F on O's site in KSe2O3 (Cc) was studied in ML-HSE06 hybrid DFT (remark: further charges may be stable), where its (0/-) acceptor level above the valence band equals 2.26 eV.

Tin-site platinum (Pt_Sn) in KNaSnSi3As6 (C2/c, monoclinic) was studied in ML-HSE06 hybrid DFT (remark: further charges may be stable), where its (0/-) acceptor level above the valence band equals 0.63 eV.

Within ML-HSE06 hybrid DFT, the oxygen self-interstitial (O_i) in RbSi2O4(OH) (Pna21, orthorhombic) (remark: further charges may be stable) is found to have a (0/-) acceptor level above the valence band of 3.01 eV.

Within ML-HSE06 hybrid DFT, a missing fluorine atom (v_F) in FrNa2F3 (I4/mmm, tetragonal) (remark: further charges may be stable) is found to have a (0/-) acceptor level above the valence band of 7.18 eV.

Oxygen-site nitrogen (N_O) in Be3Cr2Cu4Ge3C4O8 (P21/c, monoclinic) was studied in ML-DD-RSH-CAM (remark: further charges may be stable), where its (0/-) acceptor level above the valence band equals 0.85 eV.

Within ML-HSE06 hybrid DFT, tin-site gallium (Ga_Sn) in Ca2TiSnSi2O10 (P-1, triclinic) (remark: further charges may be stable) is found to have a (0/-) acceptor level above the valence band of 1.15 eV.

Within ML-HSE06 hybrid DFT, a missing fluorine atom (v_F) in KBF4 (Pnma, orthorhombic) (remark: further charges may be stable) is found to have a (0/-) acceptor level above the valence band of 8.60 eV.

Within ML-HSE06 hybrid DFT, a uranium-on-cesium antisite defect (U_Cs) in Cs2BaU2O7 (I4/mmm, tetragonal) (remark: further charges may be stable) is found to have a (0/-) acceptor level above the valence band of 3.22 eV.

Within ML-HSE06 hybrid DFT, P on S's site in K3VO3S (P21/m) (remark: further charges may be stable) is found to have a (0/-) acceptor level above the valence band of 2.40 eV.

Within ML-HSE06 hybrid DFT, selenium-site arsenic (As_Se) in RbAgSe4 (P212121, orthorhombic) (remark: further charges may be stable) is found to have a (0/-) acceptor level above the valence band of 1.07 eV.

Within ML-HSE06 hybrid DFT, antimony-site germanium (Ge_Sb) in half-Heusler DyPtSb (remark: further charges may be stable; 4f levels left out) is found to have a (0/-) acceptor level above the valence band of 0.00 eV.

Within ML-DD-RSH-CAM, the zirconium self-interstitial (Zr_i) in Ba2ZrSe4 (P42/ncm, tetragonal) (remark: further charges may be stable) is found to have a (0/-) acceptor level above the valence band of 2.10 eV.

Se on S's site in SiS2 (P21/c) was studied in ML-r2SCAN+rVV10 with HSE06 band edges (remark: further charges may be stable), where its (0/-) acceptor level above the valence band equals 3.78 eV.

A missing selenium atom (v_Se) in stannite-type CuZn2InSe4 was studied in ML-r2SCAN with HSE06 band edges (remark: further charges may be stable), where its (0/-) acceptor level above the valence band equals 1.58 eV.

Interstitial Zn in K2ZnP (R-3m) was studied in ML-HSE06 hybrid DFT (remark: further charges may be stable), where its (0/-) acceptor level above the valence band equals 1.47 eV.

Selenium-site nitrogen (N_Se) in Be15Al2Te12Se6 (P212121, orthorhombic) was studied in ML-HSE06 hybrid DFT (remark: further charges may be stable), where its (0/-) acceptor level above the valence band equals 0.12 eV.